Machine-learning estimates (not calculations):

| formula | method | remark | Schottky barrier Φn [eV] |
|---|---|---|---|
| TaPt3 contact on β-Ga2O3(001) | ML-r2SCAN with HSE06 band edges | this method failed a lab check | 0.49 |
| GdB2 contact on InAlAs2(001) | ML-r2SCAN with HSE06 band edges | this method failed a lab check; 4f levels left out | 0.31 |
| Ni on AlGaN2(0001) | ML-r2SCAN with HSE06 band edges | this method failed a lab check | 2.37 |
| V2B3 on diamond(001) | ML-r2SCAN with HSE06 band edges | this method failed a lab check | 4.22 |
| HfIr3 on 6H-SiC(0001) | ML-r2SCAN with HSE06 band edges | this method failed a lab check | 1.18 |
| Zr3In contact on BAs(110) | ML-r2SCAN with HSE06 band edges | this method failed a lab check | 1.32 |
| CuAl2 contact on AlAs(110) | ML-r2SCAN with HSE06 band edges | this method failed a lab check | 0.86 |
| ScIn3 contact on AlGaN2(000-1) | ML-r2SCAN with HSE06 band edges | this method failed a lab check | 1.46 |
| Nb3Sn contact on Ge(001) | ML-r2SCAN with HSE06 band edges | this method failed a lab check | 0.52 |
| Sr contact on AlGaN2(10-10) | ML-r2SCAN with HSE06 band edges | this method failed a lab check | 1.84 |
| Mo8P5 on GaAs(110) | ML-r2SCAN with HSE06 band edges | this method failed a lab check | 0.62 |
| RhO2 contact on AlGaN2(000-1) | ML-r2SCAN with HSE06 band edges | this method failed a lab check | 3.28 |
| PtBi contact on Si(111) | ML-r2SCAN with HSE06 band edges | this method failed a lab check | 0.70 |
| TaPd2 contact on 6H-SiC(000-1) | ML-r2SCAN with HSE06 band edges | this method failed a lab check | 1.06 |
| ZrW2 contact on α-Ga2O3(0001) | ML-r2SCAN with HSE06 band edges | this method failed a lab check | 0.17 |
| Nb4N5 on AlGaSb2(001) | ML-r2SCAN with HSE06 band edges | this method failed a lab check | 0.62 |
| YSe contact on Si(110) | ML-r2SCAN with HSE06 band edges | this method failed a lab check | 0.71 |
| VPd2 contact on AlGaAs2(001) | ML-r2SCAN with HSE06 band edges | this method failed a lab check | 0.96 |
| Sc5Si3 contact on Si(111), with P segregation | ML-r2SCAN with HSE06 band edges | this method failed a lab check | 0.25 |
| Nb6C5 contact on Ga2AsSb(001) | ML-r2SCAN with HSE06 band edges | this method failed a lab check | 0.04 |
| ZrAg contact on CdSe(10-10) | ML-r2SCAN with HSE06 band edges | this method failed a lab check | -0.25 |
| LaRh3 contact on O-terminated diamond(001) | ML-r2SCAN with HSE06 band edges | this method failed a lab check | 3.81 |
| ScPd contact on AlN(0001) | ML-r2SCAN with HSE06 band edges | this method failed a lab check | 2.80 |
| Ni2Ga3 on Si(001), with segregated Mg | ML-r2SCAN with HSE06 band edges | this method failed a lab check | 0.48 |